ML estimates for real and hypothetical materials (not simulated directly).

| crystal | space group | case | theory | remark | ionization potential [eV] |
|---|---|---|---|---|---|
| Cd2TeS(010) slab | #8 | - | ML-r2SCAN meta-GGA | - | 5.8 |
| LiFeGe2Pb2O7(221) slab | #21 | - | ML-r2SCAN meta-GGA | - | 4.4 |
| LiMoGa26P26(11-20) slab | #160 | - | ML-r2SCAN+rVV10 | - | 5.1 |
| Zn3MnS4 | P-4m2 | (110) surface | ML-r2SCAN meta-GGA | - | 6.1 |
| calcium pyrovanadate(110) slab | #1 | - | ML-r2SCAN meta-GGA | - | 7.0 |
| Ni3O(OH)4(011) slab | #62 | - | ML-r2SCAN+U | - | 3.9 |
| MnSr(VO4)2(010) slab | #11 | - | ML-r2SCAN+U | - | 7.5 |
| SmAg3S3(0001) slab | #148 | - | ML-r2SCAN meta-GGA | 4f levels left out | 5.5 |